formula  symmetry  system  method  remark  result
Co₃PtPbO₅  Pbcn, orthorhombic  at 300 K  ML-r²SCAN+rVV10  -  lattice thermal conductivity κ_pure of isotopically pure material 4.5 W m-1 K-1
R-3 YI3(0001) on Pnma SnS(100)  -  -  ML-r²SCAN+rVV10 with HSE06 band edges  -  valence band discontinuity ΔEv (positive if higher in YI₃) -2.11 eV
film of Sb (0001) on rhombohedral trifluoride-type AlF₃ (101̄0)  -  -  ML-r²SCAN+rVV10  this method failed a lab check  W_sep 0.19 J/m^2
NaAlS₂(010) surface  Pna2₁, orthorhombic  -  ML-r²SCAN  -  ionization potential (IP) 6.03 eV
Co(Rh) alloy at 650 K  -  -  ML-r²SCAN  -  free energy change per solute atom on segregation from the bulk to grain boundaries -0.23 eV
Cu2Sb on 3C-SiC(001)  -  -  ML-r²SCAN  -  areal energy density of the interface 1.57 J/m^2
MnFeCoSb  F4̄3m, cubic  -  ML-r²SCAN  without LO-TO splitting  highest Γ-point phonon frequency 254 cm-1
Al4Tm6O15  R3  interstitial Tm  ML-DD-RSH-CAM  further charges may be stable; 4f levels left out  ε(1+/0) − Ev 7.00 eV
glassy FeAsSe (atomic ratio Fe:As:Se = 9:42:49)  -  -  ML-r²SCAN+rVV10  a learned potential made the glass  dens. 4.53 g/cm³
Ca₅MoGe₁₂(311̄) surface  P2/m, monoclinic  -  an ML model of the study of adsorption in HSE06+D4 (starting from r²SCAN's structures)  -  adsorption energy of nitrogen from HSE06 with the D4 dispersion correction -0.41 eV
KTaO₃/CaZrO₃ heterostructure on a (001) SrZrO₃ substrate  -  -  an ML model of a dielectric-dependent hybrid + SOC  this method failed a lab check  valence band discontinuity ΔEv (positive if higher in KTaO₃) 0.51 eV
PbC₂O₄·2H₂O  Pnma, orthorhombic  -  ML-r²SCAN+rVV10  -  modulus of rigidity 13.8 GPa
CsNa₃V₄O₁₂·4H₂O  Imm2, orthorhombic  -  ML-r²SCAN  -  static εr 7.7
Mg₈ZnGa₂  Immm, orthorhombic  -  ML-r²SCAN  -  estimated bandgap energy 0.00 eV
CdP₂Se₆  C2/c, monoclinic  O_Se  ML-HSE  further charges may be stable  ε(0/1−) − Ev 1.89 eV
CrAl₂(011̄2) surface  R3̄m, rhombohedral  -  ML-r²SCAN  -  vacuum work function 4.20 eV